## Sr2GdTa8BiO25 in C2
ML-r²SCAN+rVV10 results
remark: without LO-TO splitting
highest-frequency Γ mode without LO–TO splitting: 933 1/cm